Machine-learning estimates, not calculations

Crystal; Method; Remark; Work of separation [J/m²]
R-3m Ba3P2O8(01-15) on I41/amd HfSiO4(101); ML-estimated r2SCAN+rVV10; -; 1.76
Ru(0001) deposited on WSi-ended W5Si3-type W5Si3(110); ML-estimated r2SCAN+rVV10; this method has passed no lab check, and failed one on pairs that react; 5.16
I4/mmm Hf3Te2(001) on P4/mmm MnIr(110); ML-estimated r2SCAN+rVV10; -; 1.58
film of trigonal BaMg2Sb2(10-11) on tetragonal Zr3GeO8(103); ML-estimated r2SCAN+rVV10; -; 1.76
film of cubic SrTl(110) on orthorhombic BaZnF4(010); ML-estimated r2SCAN+rVV10; this method failed a lab check: work of separation; 0.87
film of cubic TiW(100) [bcc (100)] on rhombohedral Zr3O(11-23); ML-estimated r2SCAN+rVV10; -; 3.97
film of tetragonal Mo2B(001) on α-Pt2Si(112); ML-estimated r2SCAN+rVV10; -; 4.26
Pnma BaH2(100) on Pnma CaSnO3(010); ML-estimated r2SCAN+rVV10; -; 2.15
film of cubic HfRu(111) on α-Ta(100); ML-estimated r2SCAN+rVV10; -; 4.95
film of α-Ta(100) on orthorhombic RuSb2(101); ML-estimated r2SCAN+rVV10; this method failed a lab check: work of separation; 3.53
film of L21 Co2FeAl(111) on cubic ZrO2(111); ML-estimated r2SCAN+rVV10; this method failed a lab check: work of separation; 1.47
film of cubic CaS(100) on cubic ScAuSn(100); ML-estimated r2SCAN+rVV10; -; 0.71
Zn(0001) deposited on B-ended aluminium diboride-type MgB2(0001); ML-estimated r2SCAN+rVV10; this method has passed no lab check, and failed one on pairs that react; 2.81
film of trigonal Sb2Te(0001) on cubic TiC(100); ML-estimated r2SCAN+rVV10; -; 0.66
Pd(001) on CoSi(001) (FeSi structure); ML-estimated r2SCAN+rVV10; this method has passed no lab check, and failed one on pairs that react; 3.87
film of L10 NbIr(100) on monoclinic Ba2Bi2O5(10-1); ML-estimated r2SCAN+rVV10; this method failed a lab check: work of separation; 2.39
film of C15 PrMg2(100) on tetragonal TiAl(001); ML-estimated r2SCAN+rVV10; -; 2.78
film of cubic SrTl(110) on zircon-type TbPO4(110); ML-estimated r2SCAN+rVV10; this method failed a lab check: work of separation; 0.92
film of bcc Nb(111) on hcp Lu(0001); ML-estimated r2SCAN+rVV10; -; 3.3
film of cubic Mg2Ge(110) on rhombohedral TiNb3O6(10-11); ML-estimated r2SCAN+rVV10; -; 1.15
film of L21 Co2FeAl(111) on α-Pt2Si(101); ML-estimated r2SCAN+rVV10; -; 4.27
film of rhombohedral Al2O3(0001) on hexagonal LaSeF(0001); ML-estimated r2SCAN+rVV10; -; 1.45
P63/mmc MoSe2(0001) on Fm-3m GeTe(100); ML-estimated r2SCAN+rVV10; -; 0.34
film of tetragonal LaCuOS(102) on cubic ScF3(110); ML-estimated r2SCAN+rVV10; -; 0.86